Machine-learning estimates, not calculations

formula, space group, system, method, remark, transition level above valence band (+3/+1) [eV]
polar orthorhombic HfO₂, "Pca2₁, no. 29", Li–vacancy defect pair (Liᵢ–V_{O}), surrogate HSE06, shallow levels aren't counted, 3.46